Properties predicted by machine learning for possibly hypothetical materials:

When BiAl0.75Sc0.25O3/SrTiO3 on CaHf0.75Ti0.25O3(001) is calculated with an ML model of a dielectric-dependent hybrid + spin-orbit coupling (remark: this method failed a lab check), the conduction-band offset (SrTiO₃ minus BiAl₀.₇₅Sc₀.₂₅O₃) is -0.07 eV.